Surrogate-model predictions

Calculations on the C<sub>O</sub>–La<sub>Ga</sub> center in monoclinic gallium(III) oxide with surrogate HSE (remark: shallow levels aren't counted) yield an E<sub>c</sub> − ε(2+/3+) of 1.99 eV. With ML-estimated HSE, we obtain for the K<sub>Si</sub>–Va<sub>Si</sub> center in beta-silicon nitride a binding energy of the complex for (K<sub>Si</sub>-Va<sub>Si</sub>)[-] from K<sub>Si</sub>[0] + Va<sub>Si</sub>[-] (isolated defects minus complex) of 4 eV. With surrogate HSE, we obtain for the Ga<sub>O</sub>–Si<sub>Zr</sub> center in m-zirconium dioxide a binding energy of the complex for (Ga<sub>O</sub>-Si<sub>Zr</sub>)[+] from Ga<sub>O</sub>[+] + Si<sub>Zr</sub>[0] (isolated defects minus complex) of 2.36 eV. Calculations on substitutional P adjacent to a vanadium interstitial defect in silicon (Si) with ML-HSE (remark: shallow levels aren't counted) yield an ε(0/+) − E<sub>v</sub> of 0.82 eV. Calculations on Ba on Zn's site next to S on O's site in wurtzite ZnO (P63mc) with ML-predicted HSE yield a binding energy of the complex for neutral defects (isolated defects minus complex) of -0.15 eV. With ML-predicted HSE, we obtain for Fe on Al's site next to Na on Al's site in wurtzite AlN (P63mc) a binding energy of the complex for neutral defects (isolated defects minus complex) of 0.5 eV. Calculations on interstitial W (W<sub>i</sub>) diffusion in indium phosphide (InP) (+2 charge state) with ML-predicted r²SCAN yield a migration barrier of 1.26 eV. Calculations on the Fe<sub>Cd</sub>–Na<sub>Cd</sub> center in cadmium telluride (CdTe) with ML-estimated HSE yield a binding energy of the complex for E<sub>F</sub> at midgap (isolated defects minus complex) of 0.07 eV. Calculations on interstitial Pd (Pd<sub>i</sub>) diffusion in zinc sulphide (ZnS) (F-43m) (zinc-blende, +2 charge state) with ML-estimated r²SCAN yield a migration barrier of 0.77 eV. With ML-estimated HSE, we obtain for Li on Al's site next to Mg on Al's site in α-Al2O3 (R-3c) a binding energy of the complex for (Li<sub>Al</sub>-Mg<sub>Al</sub>)[2+] from Li<sub>Al</sub>[+] + Mg<sub>Al</sub>[+] (isolated defects minus complex) of 0.56 eV. With surrogate HSE, we obtain for the N<sub>O</sub>–Se<sub>O</sub> center in hafnia (HfO<sub>2</sub>) (Pca2<sub>1</sub>) (remark: shallow levels aren't counted) an ε(3+/5+) − E<sub>v</sub> of 1.23 eV. With ML-HSE, we obtain for the Mg<sub>In</sub>–S<sub>O</sub> center in cubic indium(III) oxide (remark: shallow levels aren't counted) an E<sub>c</sub> − ε(+/3+) of 1.2 eV. Calculations on the P<sub>O</sub>–Y<sub>Si</sub> center in quartz (silica) (P3<sub>2</sub>21) with ML-estimated HSE (remark: shallow levels aren't counted) yield an ε(0/+) − E<sub>v</sub> of 2.95 eV. With ML-HSE, we obtain for Nb on La's site next to Nb on La's site in rhombohedral LaAlO3 (R-3c) a binding energy of the complex for neutral defects (isolated defects minus complex) of 0.54 eV. Calculations on the Ba<sub>Si</sub>–Be<sub>Si</sub> center in disilicon dinitride oxide (Si<sub>2</sub>N<sub>2</sub>O) (Cmc2<sub>1</sub>) with ML-estimated HSE (remark: shallow levels aren't counted) yield an acceptor ionization energy (-/0) of 1.82 eV. Calculations on the Ge<sub>La</sub>–Mn<sub>i</sub> center in hexagonal lanthana (P-3m1) with surrogate HSE (remark: shallow levels aren't counted) yield an ε(0/2+) − E<sub>v</sub> of 3.18 eV.